{"formula": "tetragonal NbGa3 (001) contact on cubic ZnS (110)", "xc": "ML-r²SCAN+rVV10 with HSE06 band edges", "remark": "this method failed a lab check", "electron injection barrier [eV]": 1.35}
{"formula": "rhombohedral PtCoO2 (0001)/trigonal Sm2O2S (0001)", "xc": "ML-r²SCAN+rVV10", "remark": "this method failed a lab check", "work of separation (WoS) [J/m^2]": 2.67}
{"formula": "cubic titanium iron germanide (Ti2FeGe)", "sg": "F-43m, #216", "xc": "ML-DFT (r2SCAN)", "E_f [eV/atom]": -0.29}
{"formula": "amorphous 91.8SiO2·6.1TiO2·2La2O3", "xc": "an ML model of a learned potential", "mass per unit volume [g/cm^3]": 2.33}
{"formula": "hexagonal thorium germanide (ThGe5)", "sg": "P6/mmm, #191", "case": "neutral Ge vacancy, Ge-rich", "xc": "ML-DFT (r2SCAN)", "formation enthalpy [eV]": -0.13}
{"formula": "Y8PtAg2", "sg": "C2/m", "xc": "ML-DFT (r2SCAN)", "free-carrier plasma frequency [eV]": 1.81}
{"formula": "trigonal ThCu2P2 (0001)/cubic CaF2 (110) stack", "xc": "ML-r²SCAN+rVV10 with HSE06 band edges", "valence-band offset (ThCu2P2 minus CaF2) [eV]": 4.96}
{"formula": "BeIr4", "sg": "P21/c", "xc": "ML-DFT (r2SCAN)", "modulus of rigidity (G) [GPa]": 174}